Surrogate-model predictions

{"compound": "Pb(100) (Fm3̄m)/KF(100) (Fm3̄m)", "method": "ML-r2SCAN+rVV10", "remark": "this method failed a lab check: work of separation", "work of separation [J m⁻²]": 0.21}
{"compound": "Co(0001) (P6₃/mmc)/Ga₄GeO₈(201̄) (C2/m)", "method": "ML-r2SCAN+rVV10", "remark": "this method failed a lab check: work of separation", "work of separation [J m⁻²]": 0.65}
{"compound": "P21/c Co2Al9(001) on Pm-3m LiTl(110)", "method": "ML-r2SCAN+rVV10", "work of separation [J m⁻²]": 1.68}
{"compound": "BaAg₅(112̄1) (P6/mmm)/K₃AuO(100) (Pm3̄m)", "method": "ML-r2SCAN+rVV10", "remark": "this method failed a lab check: work of separation", "work of separation [J m⁻²]": 0.87}